orthorhombic Si3 Sr4 V1 Zn3 (space group Amm2, no. 38); ML-DFT (r2SCAN); formation energy: -0.36 eV per atom